These calculated values have been blurred a little, so none is exact.

Note that the approximate hybrid DFT (HSE06) E$_b$ (neutral pair from neutral constituents, energy released on pairing) for a C–C defect pair (C$_{i}$–C$_{i}$) in carbon (No. 227) is about 6.96 eV.
The table lists the approximate hybrid DFT (HSE06) E$_b$ (neutral pair from neutral constituents, energy released on pairing) for an O–Re defect pair (OS–ReW) in tungstenite (tungsten disulfide) (No. 194) (remark: the donor level of Re_W is probably too deep) as -0.51 eV.
Evaluating the E$_b$ (neutral pair from neutral constituents, energy released on pairing) for a Ga–Li defect pair (GaAl–LiAl) in aluminum nitride with approximate hybrid DFT (HSE06) gives 0.12 eV.
Here the E$_b$ (neutral pair from neutral constituents, energy released on pairing) for La on Zr's site next to Ti on Zr's site in monoclinic ZrO2 (P21/c) is given by approximate hybrid DFT (HSE06) as 0.8 eV.
System: a Be–H defect pair (Be$_{C}$–H$_{i}$) in cubic diamond (carbon); functional: approximate hybrid DFT (HSE06); E$_b$ (neutral pair from neutral constituents, energy released on pairing): about 4.3 eV.
The E$_b$ (neutral pair from neutral constituents, energy released on pairing) for an In–In defect pair (InGa–InGa) in beta-gallium oxide (No. 12), according to approximate hybrid DFT (HSE06), is -0.46 eV.
Modelling a C–vacancy defect pair (CAl–VAl) in alpha-alumina (remark: v_Al can rearrange into a lower defect) with approximate hybrid DFT (HSE06), one finds that the E$_b$ (neutral pair from neutral constituents, energy released on pairing) is 5.81 eV.
The value we adopt for the approximate hybrid DFT (HSE06) E$_b$ (neutral pair from neutral constituents, energy released on pairing) of Si on Al's site next to a vacancy of O in θ-Al2O3 (C2/m) is about 0.93 eV.
The approximate hybrid DFT (HSE06) prediction for the E$_b$ (neutral pair from neutral constituents, energy released on pairing) of Ga on Ge's site next to Si on Ge's site in rutile GeO2 (P42/mnm) is about 0.6 eV.
As for Hf on Si's site next to Si on N's site in β-Si3N4 (P63/m), the E$_b$ (neutral pair from neutral constituents, energy released on pairing) with approximate hybrid DFT (HSE06) comes out at about 0.47 eV.
The approximate hybrid DFT (HSE06) result for the E$_b$ (neutral pair from neutral constituents, energy released on pairing) of a N–Nb defect pair (NO–NbHf) in monoclinic hafnium oxide is 2.6 eV.
Note on a Ca–N defect pair (CaZr–NO) in monoclinic zirconia (No. 14) (remark: the host may rearrange around Ca_Zr–N_O(0); the host may rearrange around Ca_Zr(0)): E$_b$ (neutral pair from neutral constituents, energy released on pairing) with approximate hybrid DFT (HSE06) is 2.7 eV.
For the E$_b$ (neutral pair from neutral constituents, energy released on pairing) of a Cl–Na defect pair (ClO–NaZn) in zinc oxide (remark: a level of Na_Zn may be missing), approximate hybrid DFT (HSE06) yields about 2.90 eV.
The approximate hybrid DFT (HSE06) prediction for the E$_b$ (neutral pair from neutral constituents, energy released on pairing) of a S–Zn defect pair (SN–ZnAl) in aluminum nitride is 4.99 eV.
What does approximate hybrid DFT (HSE06) give for the E$_b$ (neutral pair from neutral constituents, energy released on pairing) of Al on Zn's site next to Al on Zn's site in zinc-blende ZnS (F-43m)? -0.33 eV.
The approximate hybrid DFT (HSE06) functional places the E$_b$ (neutral pair from neutral constituents, energy released on pairing) for an In–vacancy defect pair (InZn–VZn) in zinc selenide at 2.75 eV.
We consider Ca on Al's site next to N on O's site in alpha-Al2O3 (R-3c), for which the approximate hybrid DFT (HSE06) E$_b$ (neutral pair from neutral constituents, energy released on pairing) is about 1.04 eV.
